Estimated by a model fitted to DFT

Formula, Method, Work of separation [J m-2]
Pmmn Ag3Sn(100) on Pnma CoB(110), surrogate r²SCAN+rVV10, 2.63
SiO₂(100) (P4₁2₁2) grown on CaGeN₂(110), surrogate r²SCAN+rVV10, 2.32